Surrogate-model predictions

ML-predicted HSE run on monoclinic ZrO2 (P21/c), Be on Zr's site next to Mo on Zr's site (remark: shallow levels aren't counted) finished: acceptor ionization energy (-/0) = 3.25 eV
surrogate r²SCAN run on SiO2 (P3221), Cr migration by the interstitial mechanism, α-quartz, charge +1 finished: migration barrier = 0.34 eV
ML-predicted HSE run on rutile TiO2 (P42/mnm), interstitial Cr next to interstitial Na finished: binding energy Eb (> 0 is attractive) for (Cr(i)–Na(i))²⁺ from Cr(i)⁺ + Na(i)⁺ = 0.05 eV
surrogate r²SCAN run on orthorhombic YF3 (#62), Co interstitial migration, +1 charge state finished: migration barrier = 1.36 eV
ML-HSE run on rhombohedral LaAlO3, Sn–vacancy defect pair (Sn(Al)–V(O)) (remark: shallow levels aren't counted) finished: ε(+/3+) − Ev = 2.84 eV
surrogate r²SCAN run on zinc-blende ZnTe (#216), Pd interstitial migration, +2 charge state finished: migration barrier = 0.6 eV
surrogate r²SCAN run on cuprite Cu2O (#224), Pd interstitial migration, neutral finished: migration barrier = 0.69 eV
ML-HSE run on wurtzite AlN (P63mc), As on N's site next to Hf on Al's site (remark: shallow levels aren't counted) finished: ε(+/2+) − Ev = 0.74 eV
ML-predicted HSE run on InGaZnO4 (#10), As–Ga defect pair (As(Ga)–Ga(Zn)), ordered alloy finished: binding energy Eb (> 0 is attractive) for (As(Ga)–Ga(Zn))³⁺ from As(Ga)²⁺ + Ga(Zn)⁺ = -0.69 eV
estimated r²SCAN run on rhombohedral LiTaO3 (#161), Fe interstitial migration, +1 charge state finished: migration barrier = 1.16 eV
surrogate HSE run on monoclinic HfO2, Cd–N defect pair (Cd(Hf)–N(O)) finished: binding energy Eb (> 0 is attractive) for neutral pair from neutral constituents = 3.07 eV
surrogate HSE run on wurtzite ZnO, C–Cu defect pair (C(O)–Cu(Zn)) finished: binding energy Eb (> 0 is attractive) for (C(O)–Cu(Zn))²⁺ from C(O)²⁺ + Cu(Zn)⁰ = 1.14 eV
ML-estimated r²SCAN run on hexagonal La2O3 (#164), La-vacancy-assisted migration of La-site Cd, -4 charge state finished: migration barrier = 1.46 eV
estimated HSE run on sinoite (Si2N2O), Y–Y defect pair (Y(Si)–Y(Si)) finished: binding energy Eb (> 0 is attractive) for (Y(Si)–Y(Si))²⁻ from Y(Si)⁻ + Y(Si)⁻ = -0.53 eV
surrogate HSE run on cassiterite (SnO2), C–Na defect pair (C(Sn)–Na(Sn)) (remark: shallow levels aren't counted) finished: acceptor ionization energy (-/0) = 1.03 eV
ML-HSE run on wurtzite GaN (P63mc), Br on N's site next to interstitial Ga (remark: shallow levels aren't counted) finished: ε(0/+) − Ev = 3.18 eV
ML-HSE run on 3C-SiC (#216), Al–F defect pair (Al(Si)–F(Si)) finished: binding energy Eb (> 0 is attractive) for neutral pair from neutral constituents = 2.5 eV
ML-HSE run on α-Ge, Be–Ni defect pair (Be(Ge)–Ni(i)) finished: binding energy Eb (> 0 is attractive) for neutral pair from neutral constituents = 0.76 eV
ML-estimated HSE run on zinc-blende InP (F-43m), Ag on In's site next to Ga on P's site finished: binding energy Eb (> 0 is attractive) for EF at midgap = 1.26 eV
estimated HSE run on alpha-Al2O3, Zr–Li defect pair (Zr(Al)–Li(i)) finished: binding energy Eb (> 0 is attractive) for (Zr(Al)–Li(i))²⁻ from Zr(Al)⁻ + Li(i)⁻ = 1.47 eV
estimated HSE run on bixbyite Y2O3, Cu–Zn defect pair (Cu(Y)–Zn(Y)) finished: binding energy Eb (> 0 is attractive) for neutral pair from neutral constituents = 1.11 eV
estimated HSE run on cubic BAs (#216), O–Li defect pair (O(As)–Li(i)) finished: binding energy Eb (> 0 is attractive) for EF at the VBM = -0.08 eV
estimated HSE run on zinc-blende ZnSe (#216), Br interstitial migration, -1 charge state finished: migration barrier = 0.78 eV
estimated HSE run on 2H-MoS2 (#194), Ga–Nb defect pair (Ga(Mo)–Nb(Mo)) (remark: shallow levels aren't counted) finished: ε(2-/-) − Ev = 0.65 eV
ML-predicted HSE run on zinc-blende GaP (#216), P-vacancy-assisted migration of P-site N, +1 charge state finished: migration barrier = 2.79 eV
surrogate HSE run on diamond cubic Si (#227), C interstitial defect paired with a vanadium interstitial defect finished: binding energy Eb (> 0 is attractive) for (C(i)–vanadium(i))⁺ from C(i)⁰ + vanadium(i)⁺ = 2.08 eV
estimated HSE run on rock-salt MgO, S–Zn defect pair (S(O)–Zn(Mg)) finished: binding energy Eb (> 0 is attractive) for neutral pair from neutral constituents = 0.63 eV
estimated HSE run on zinc-blende GaAs (F-43m), Fe on Ga's site next to a vacancy of Ga finished: binding energy Eb (> 0 is attractive) for neutral pair from neutral constituents = 0.26 eV
ML-HSE run on hexagonal BN, C–Zr defect pair (C(N)–Zr(B)) (remark: shallow levels aren't counted) finished: donor ionization energy (0/+) = 4.75 eV
ML-predicted HSE run on beta-Si3N4, Fe–Zn defect pair (Fe(Si)–Zn(Si)) (remark: shallow levels aren't counted) finished: Ec − ε(-/0) = 4.99 eV
ML-estimated HSE run on diamond (C), Bi–Sc defect pair (Bi(C)–Sc(C)) (remark: shallow levels aren't counted) finished: ε(+/2+) − Ev = 1.35 eV
estimated HSE run on HfZrO4 (Pc), Mg on Zr's site next to Ti on Zr's site, an ordered alloy finished: binding energy Eb (> 0 is attractive) for (Mg(Zr)–Ti(Zr))²⁻ from Mg(Zr)²⁻ + Ti(Zr)⁰ = 0.18 eV